{"compound": "tetragonal Ge7Nb4Ni4", "space_group": "I4/mmm", "method": "ML-r2SCAN, quasi-harmonic to first order", "mean linear thermal expansion at 300 K by r2SCAN [10⁻⁶/K]": 10.4}
{"compound": "Cd7BeTe8", "space_group": "F-43m", "method": "ML-r2SCAN+rVV10", "mean linear thermal expansion at 300 K [ppm/K]": 5.6}
{"compound": "cubic ordered CrSn0.25Ge0.75", "space_group": "P213", "method": "ML-DFT-r2SCAN", "mean linear thermal expansion at 300 K [ppm/K]": 21.8}
{"compound": "monoclinic In2Si2Ta3Tm2", "space_group": "P21/c", "method": "ML-r2SCAN, quasi-harmonic to first order", "mean linear thermal expansion at 300 K by r2SCAN [10⁻⁶/K]": 8.3}
{"compound": "tetragonal CTaTi", "space_group": "I41md", "method": "ML-DFT-r2SCAN", "mean linear thermal expansion at 300 K [ppm/K]": 4.4}
{"compound": "trigonal MgP2Zn2", "space_group": "P-3m1", "method": "ML-r2SCAN, quasi-harmonic to first order", "mean linear thermal expansion at 300 K by r2SCAN [10⁻⁶/K]": 15.1}
{"compound": "tetragonal AlCrFe2", "space_group": "I4mm", "method": "ML-DFT-r2SCAN", "mean linear thermal expansion at 300 K [ppm/K]": 11.7}
{"compound": "MnB", "space_group": "Pnma", "method": "ML-DFT-r2SCAN", "mean linear thermal expansion at 300 K [ppm/K]": 7.0}
{"compound": "triclinic O24Sb3Sc11", "space_group": "P1", "method": "ML-DFT-r2SCAN", "mean linear thermal expansion at 300 K [ppm/K]": 6.0}
{"compound": "BaO3", "space_group": "Aea2", "method": "ML-r2SCAN, quasi-harmonic to first order", "mean linear thermal expansion at 300 K by r2SCAN [10⁻⁶/K]": 17.6}
{"compound": "trigonal CuNaSr", "space_group": "P-3m1", "method": "ML-r2SCAN, quasi-harmonic to first order", "mean linear thermal expansion at 300 K by r2SCAN [10⁻⁶/K]": 25.9}
{"compound": "Ca3Ti2O7", "space_group": "I4/mmm", "method": "ML-DFT-r2SCAN", "mean linear thermal expansion at 300 K [ppm/K]": 11.9}
{"compound": "triclinic BaCu3O5Sr", "space_group": "P1", "method": "ML-DFT-r2SCAN", "mean linear thermal expansion at 300 K [ppm/K]": 12.3}
{"compound": "Ga4B6O15", "space_group": "Cm", "method": "ML-r2SCAN, quasi-harmonic to first order", "mean linear thermal expansion at 300 K by r2SCAN [10⁻⁶/K]": 3.1}
{"compound": "RaSr3Mg4F16", "space_group": "Imma", "method": "ML-r2SCAN, quasi-harmonic to first order", "mean linear thermal expansion at 300 K by r2SCAN [10⁻⁶/K]": 17.5}
{"compound": "NaAlS2", "space_group": "I-42d", "method": "ML-DFT-r2SCAN", "mean linear thermal expansion at 300 K [ppm/K]": 12.7}